Estimates, from a fitted model

Columns: ML-estimated bulk modulus B [GPa]; ML-estimated linear thermal expansion coefficient [10⁻⁶/K]; ML-estimated room-temperature thermal conductivity [W/m·K]; ML-estimated shear modulus [GPa]
BiSeCl 30.0 20.4 0.98 12.7
Tb2Te2Cu2O11 132 7.0 4.14 60
In2LuI3Cl6 14.2 24.3 0.65 6.8
PdBr 32.1 25.9 8.1 11.5
Zn8Pt5 150 13.8 77 54
ErYb 22.9 20.8 9.5 14.2
Zn4Mn 82 20.2 22.4 47.9
Zn4V2Zr3 118 10.8 12.9 58
CuTe4Au (P2/c) 44.0 15.0 1.36 22.2
Dy0.05Tm0.95H2 88 15.1 40.5 57
Co3Si2Cl7 20.3 23.2 1.71 11.6
Ca0.6Cu0.4Fe2O4 141 9.6 4.33 54
NiC2O4 68 13.4 5.7 45.8
Hg0.69Fe0.31Se 43.2 11.6 0.67 16.2
In6Ca5O14 (Cmc21) 134 10.8 4.17 55
FeSb 84 15.3 5.6 57